| Crystal | Space group | Case | Theory | Remark | Result |
|---|---|---|---|---|---|
| Al17.4Zn12.5Hf10.5O59.6 glass | - | - | ML-r2SCAN+rVV10 | a learned potential made the glass | ρ 5.86 g/cm3 |
| MnCdTe2 | Pna21, No. 33 | tellurium on the cadmium site (Te_{Cd}), optimal growth conditions for forming the defect | ML-r2SCAN with HSE06 band edges | further charges may be stable | E_form (EF at midgap) 1.50 eV |